Approximate values from a learned model (not first-principles results):

| crystal | method | result |
|---|---|---|
| I41/a CaMoO4(001) on Pna21 CdP2(100) | ML-r2SCAN+rVV10 with HSE06 band edges | VBM of CaMoO4 relative to CdP2 -3.69 eV |
| XeIF7(112) [I4/m]/As2Se3(010) [P21/c] interface | ML-r2SCAN+rVV10 with HSE06 band edges | VBM of XeIF7 relative to As2Se3 -3.51 eV |
| Cu2MgSiSe4(010) [Pmn21]/SnSe2(0001) [P-3m1] interface | ML-r2SCAN+rVV10 with HSE06 band edges | VBM of Cu2MgSiSe4 relative to SnSe2 0.53 eV |
| SiGe(110) [F-43m]/GaP(110) [F-43m] interface | ML-r2SCAN+rVV10 with HSE06 band edges | VBM of SiGe relative to GaP 0.81 eV |
| SrSnO3(010) [Pnma]/CuInSe2(110) [I-42d] interface | ML-r2SCAN+rVV10 with HSE06 band edges | VBM of SrSnO3 relative to CuInSe2 -2.35 eV |
| ZnAl2Te4(100) [I-4]/HfO2(001) [P42/nmc] interface | ML-r2SCAN+rVV10 with HSE06 band edges | VBM of ZnAl2Te4 relative to HfO2 2.82 eV |
| BP(110) [F-43m]/SnO2(110) [P42/mnm] interface, fit 2 | ML-r2SCAN+rVV10 with HSE06 band edges | VBM of BP relative to SnO2 2.43 eV |
| P63mc BeO(10-10) on Pmn21 Te2SO7(010) | ML-r2SCAN+rVV10 with HSE06 band edges | VBM of BeO relative to Te2SO7 1.82 eV |
| NaCl(100) [Fm-3m]/AlGaAs2(110) [Pmc21] [wurtzite (10-10)] interface | ML-r2SCAN+rVV10 with HSE06 band edges | VBM of NaCl relative to AlGaAs2 -3.61 eV |
| Cu2CdSiTe4(001) [I-42m]/CuInSe2(110) [I-42d] interface | ML-r2SCAN+rVV10 with HSE06 band edges | VBM of Cu2CdSiTe4 relative to CuInSe2 0.37 eV |
| Ge3N4(10-10) [P31c]/K2PdCl4(001) [P4/mmm] interface | ML-r2SCAN+rVV10 with HSE06 band edges | VBM of Ge3N4 relative to K2PdCl4 1.19 eV |
| ZnSnF6(01-12) [R-3]/PbS(110) [Fm-3m] interface | ML-r2SCAN+rVV10 with HSE06 band edges | VBM of ZnSnF6 relative to PbS -6.10 eV |
| CaMg2Sb2(0001) [P-3m1]/SiC(100) [F-43m] interface | ML-r2SCAN+rVV10 with HSE06 band edges | VBM of CaMg2Sb2 relative to SiC 1.07 eV |
| KAs(001) [P212121]/BaSrTi2O6(100) [I4mm] [perovskite (110)] interface | ML-r2SCAN+rVV10 with HSE06 band edges | VBM of KAs relative to BaSrTi2O6 3.09 eV |
| CeO2(110) [Fm-3m]/Ca2Si(011) [Pnma] interface | ML-r2SCAN+rVV10 with HSE06 band edges | VBM of CeO2 relative to Ca2Si -2.91 eV |
| Fd-3m MgAl2O4(111) on C2/m In2Ge2O7(110) | ML-r2SCAN+rVV10 with HSE06 band edges | VBM of MgAl2O4 relative to In2Ge2O7 0.85 eV |